Crystal & Symmetry & Case & Functional & Remark & Result \\
\hline
Ca$_{2}$YAgHg$_{2}$O$_{6}$ & P2$_{1}$/m, no. 11 & - & ML-r²SCAN+rVV10 & - & K$_{0}$ 80 GPa \\
AgGa2Rb4KF12 & F222 & - & ML-HSE & - & high-frequency dielectric constant 2.05 \\
face-centered cubic Pd & - & dilute La impurity & ML-r²SCAN & - & solution enthalpy referenced to the pure solute element -2.61 eV \\
Nb$_{2}$CS$_{2}$ (1T polytype, 2 layers) & - & - & ML-r²SCAN+rVV10 & this method failed a lab check & energy per unit area required to separate the layers 0.393 J/m² \\